Machine-learned estimates follow: all values approximate what the named method would give, and none is a calculation or measurement. Some random noise has been added.

Property: binding energy (drop in energy from two distant neutral defects to one neutral pair); system: the nearest-neighbour configuration of Al on a host lattice site and a substitutional Ag atom in silicon; ML-estimated HSE06 value: 0.5 eV.
The predicted pair binding strength (energy by which the neutral pair lies below its separate neutral constituents) for the first-neighbour pair formed by an extra Co atom between lattice sites and a single Be atom replacing Si in silicon, using ML-estimated HSE06, is 2.0 eV.
For the Au(111)-on-KCl(001) (rock salt structure) interface carrying 2.6 atoms/nm² of Ti (remark: not checked against measurements), the relaxed interfacial work of separation at the ML-estimated r2SCAN level of theory is 0.2 J/m2.
The short answer is that the ML-estimated r2SCAN segregation energy per atom (most stable interface position minus a position inside the semiconductor) for the Na interstitial at the interface between W and Si(111) (remark: an idealized interface) is -0.72 eV.
ML-estimated HSE06 puts the defect-pair binding energy for the S interstitial directly beside interstitial Sc in GaAs (F-43m) (remark: all defects neutral) at about 1.8 eV.
The ML-estimated r2SCAN functional places the relaxed adhesion energy (work per area to split the interface, minimized over which surface keeps the impurity) for the Pd(001)/TiN(001) (rock salt structure) stack with S at 8.4 atoms per nm² between the layers (remark: not checked against measurements) at about 0.9 J/m².
When the Ag(001)-on-Ti-ended Mn5Si3-type Ti5Si3(0001) interface carrying 2/3 ML of N (remark: this method has passed no lab check, and failed one on pairs that react) is treated with ML-estimated r2SCAN+rVV10, the work of adhesion (energy per area to part the interface into relaxed surfaces, leaving the impurity where the energy is lower) is 0.94 J/m².
The ML-estimated r2SCAN value of the interface segregation energy for the Zr2Si/Si(111) interface with Cu at an interstitial site (remark: an idealized interface) is -1.38 eV.
The entry for one Cl atom in an interstitial position at the buried interface of ZrGe (FeB type)-covered Si(111) (remark: an idealized interface) records the ML-estimated r2SCAN energy of segregation (dopant at the optimal interface site minus dopant in the semiconductor) as about -1.75 eV.
According to ML-estimated HSE06, the incremental interstitial binding energy for a complex of one vacancy and one As on adjoining lattice sites in silicon with the vanadium interstitial attached (remark: all defects neutral) equals 2.93 eV.
The ML-estimated HSE06 prediction for the binding energy (neutral pair relative to its separate neutral parts, positive if bound) of Ge containing Li on a host lattice site and the Cu_Ge substitutional defect as nearest neighbours is about 1.6 eV.
Within ML-estimated HSE06, the interstitial detachment energy (cost of moving the added interstitial far from the cluster, all species neutral) for a vacant site bordered by four Sn in substitutional positions in silicon with the Au_i defect attached comes to 2.03 eV.
The segregation energy (best interface site versus semiconductor bulk, negative values favour pile-up) that ML-estimated r2SCAN assigns to the Fe interstitial at the plane of contact between NiGe and Si(001) (remark: an idealized interface) is -3.0 eV.
When one W atom in an interstitial position located at the SiGe(110)/Cd boundary (remark: an idealized interface) is treated with ML-estimated r2SCAN, the interfacial dopant segregation energy is -1.3 eV.
With exchange and correlation described by ML-estimated r2SCAN+rVV10, the interfacial work of separation for Ir(111) in contact with OsO2(110) (rutile structure) across an interface containing S at a coverage of 0.20 ML (remark: this method has passed no lab check, and failed one on pairs that react) is about 1.5 J/m².
ML-estimated HSE06 | the 1NN complex of an interstitial W atom with a single Se atom replacing P in InP (F-43m) | pair binding energy (neutral charge states, negative if unbound) | -0.4 eV
For Sb substituting for Si where Sr (fcc) meets Si(110) (remark: an idealized interface), we find the ML-estimated r2SCAN segregation energy per dopant atom to be -1.4 eV.
